Estimates, from a fitted model

# ML-estimated C11 [gigapascals]; ML-estimated Young's modulus [GPa]; ML-estimated Debye temperature [kelvins]; ML-estimated shear modulus [GPa]; ML-estimated heat of formation [eV/atom]
Ta0.8W0.2 308, 220, 275, 82, -0.04
WSeHf 256, 170, 281, 67, -0.72
LaPd<sub>4</sub>Sb<sub>12</sub> 138, 90, 219, 33.0, -0.44
Si<sub>3</sub>P<sub>4</sub> 128, 110, 494, 44.2, -0.23
K2AgBiCl6 (Fm-3m) 41.7, 22, 170, 8.3, -1.45
Ti<sub>0.26</sub>V<sub>0.74</sub> 184, 100, 344, 37.5, -0.03
SrHBr<sub>3</sub> 31.8, 23, 163, 9.1, -1.73
Au<sub>0.81</sub>Co<sub>0.19</sub> 195, 100, 184, 36.2, 0.08
Nb<sub>0.89</sub>Mo<sub>0.11</sub> (Im-3m) 260, 100, 272, 38.2, -0.06
PbLaCrO<sub>4</sub> 191, 150, 366, 64, -2.56
Al<sub>0.93</sub>B<sub>1.3</sub>Cr<sub>0.7</sub> 419, 350, 844, 150, -0.32
FePt<sub>0.46</sub>Ni<sub>0.54</sub> 257, 200, 341, 77, -0.15
K<sub>6</sub>Tb<sub>2</sub>Hg<sub>3</sub>Cl<sub>18</sub> 34.1, 22, 161, 8.6, -1.92
Mn<sub>0.98</sub>Zn<sub>0.009</sub>Cu<sub>0.001</sub>Ca<sub>0.01</sub>CO<sub>3</sub> 222, 120, 524, 47.4, -1.85
CoBr3 32.6, 23, 147, 8.9, -0.59
SeCl<sub>6</sub> 13.1, 12, 151, 4.75, -0.31
Sc6SO12 252, 180, 600, 69, -3.46
Ti<sub>3</sub>AlB<sub>1.7</sub>O<sub>0.3</sub> 337, 280, 681, 116, -0.90
Mn<sub>23</sub>Pt<sub>54</sub>Al<sub>23</sub> 242, 190, 273, 71, -0.80
K0.1Tl0.9CdF3 91, 52, 220, 20.3, -2.20
Rb9Al2GaSb3P3 31.4, 22, 157, 8.8, -0.57
NaCdF<sub>3</sub> 116, 58, 326, 22.9, -2.62
lithium chlorate 52, 39, 352, 15.5, -0.78
AlRu<sub>3</sub> (Pm-3n) 338, 220, 374, 83, -0.21